1. Au6Pd7Al3Mg [Immm, no. 71], (0 1 0) facet: ML-RPBE nitrogen adsorption energy calculated with the RPBE functional 2.36 eV
2. Ir2Ca [Fd-3m, no. 227], (1 1 1) facet: ML-RPBE nitrogen adsorption energy calculated with the RPBE functional -0.72 eV
3. Rh2Pd [Immm, no. 71], (1 1 0) facet: an ML model of the study of adsorption in HSE06+D4 (starting from r²SCAN's structures) energy of adsorption of hydrogen from D4-corrected HSE06 -0.80 eV
4. Sc2Pt5Li [Pbam], (041) surface: ML-BEEF-vdW, on RPBE's structures energy of adsorption Ead of hydrogen at the BEEF-vdW level -0.66 eV
5. Ir3Mo10Cr3 [Cmmm, no. 65], (1 0 0) facet: ML-DFT (r2SCAN) r2SCAN Ead(CO) -2.35 eV
6. Pt2Al2Ca2Ba [Immm, no. 71], (1 0 0) facet: ML-BEEF-vdW, on RPBE's structures energy of adsorption Ead of nitrogen at the BEEF-vdW level -1.13 eV
7. CsSb2Te3Cl [P2_1/m, no. 11], (2 1 0) facet: an ML model of the study of adsorption in HSE06+D4 (starting from r²SCAN+rVV10's structures) E_ads of CO (HSE06+D4) -0.20 eV
8. Cu2Mg2CaGe2 [R-3m, no. 166], (0001) facet: an ML model of the study of adsorption in HSE06+D4 (starting from r²SCAN's structures) energy of adsorption of oxygen from D4-corrected HSE06 -1.01 eV
9. Ga3Ni2Co [P-3m1, no. 164], (0001) facet: ML-RPBE nitrogen adsorption energy calculated with the RPBE functional 0.64 eV
10. ZnSr2Si [R3m, no. 160], (0001) facet: ML-RPBE nitrogen adsorption energy calculated with the RPBE functional -0.61 eV
11. Sn2InMgSr [I-4m2, no. 119], (1 1 0) facet: ML-BEEF-vdW, on RPBE's structures energy of adsorption Ead of carbon at the BEEF-vdW level 3.75 eV
12. OAg6Ga2 [P4/mmm], (103) surface: ML-RPBE hydrogen adsorption energy calculated with the RPBE functional 0.00 eV
13. Zr11LaBa7N6 [P4/mmm, no. 123], (1 1 0) facet: ML-DFT (r2SCAN) r²SCAN adsorption energy of H -1.04 eV
14. Ta2ZrSiC [Cmcm, no. 63], (1 3 0) facet: ML-RPBE carbon adsorption energy calculated with the RPBE functional 1.13 eV
15. AgCuV2O6 [C2/c], (311) surface: an ML model of the study of adsorption in HSE06 (starting from r²SCAN's structures) HSE06 ΔE_ads(Cl) 0.09 eV
16. Sc2Ca3O6 [I4/mmm, no. 139], (0 0 1) facet: an ML model of the study of adsorption in HSE06 (starting from r²SCAN's structures) HSE06 ΔE_ads(F) 1.07 eV